Machine-learning estimates (not simulated directly)

When CsZnSb (space group I4/mmm) is calculated with ML-r²SCAN+rVV10, the electron effective mass for density of states calculations is 0.63 m0.